Crystal & Space group & System & Method & Surface energy [J/m2] \\
\hline
Th$_{2}$O(11$\bar{2}$1) slab & P312 & - & ML-r²SCAN & 1.07 \\
Au$_{2}$PtRhLa$_{4}$(10$\bar{1}$) slab & P2/m & - & ML-r²SCAN & 0.75 \\
CdIn$_{2}$Ag$_{2}$(001) slab & Immm & - & ML-r²SCAN+rVV10 & 0.77 \\
RhScGe(001) slab & Pnma & - & ML-r²SCAN & 1.89 \\
Al$_{4}$Bi$_{2}$Te$_{9}$(021) slab & Pbam & - & ML-r²SCAN & 0.26 \\
Fe$_{3}$Sr$_{8}$O$_{8}$(010) slab & C2/m & - & ML-r²SCAN & 0.70 \\
MoNi$_{6}$Fe$_{3}$P$_{2}$(010) slab & Amm2 & - & ML-r²SCAN & 2.04 \\
VInO$_{3}$(100) slab & I2$_{1}$2$_{1}$2$_{1}$ & - & ML-r²SCAN & 1.08 \\
RhCd$_{4}$LiF$_{12}$(100) slab & I4$_{1}$md & - & ML-r²SCAN & 0.56 \\
WScRaRbO$_{6}$(110) slab & F$\bar{4}$3m & - & ML-r²SCAN & 1.09 \\
Tl$_{2}$TeCl$_{4}$(001) slab & P4/mmm & - & ML-r²SCAN & 0.11 \\
Li2Ag4AsP9S22 & I-4 & (100) surface & ML-r²SCAN+rVV10 & 0.30 \\
YAgTeSe(110) slab & Cc & - & ML-r²SCAN+rVV10 & 0.59 \\
PdRh$_{2}$(010) slab & Fddd & - & ML-r²SCAN & 2.09 \\
Rh$_{2}$Pd$_{2}$IrFe$_{4}$Zn$_{3}$(0001) slab & P$\bar{3}$m1 & - & ML-r²SCAN & 1.74 \\
In$_{3}$ZnLaSe$_{4}$(10$\bar{1}$0) slab & P3m1 & - & ML-r²SCAN+rVV10 & 0.38 \\